Machine-learning estimates, not calculations

{"formula": "m-hafnium oxide", "case": "sodium-strontium pair (Na_i–Sr_Hf)", "xc": "surrogate HSE", "binding energy (energy released on pairing) for Sr_Hf^0 + Na_i^+ → (Sr_Hf–Na_i)^+ [eV]": 0.34}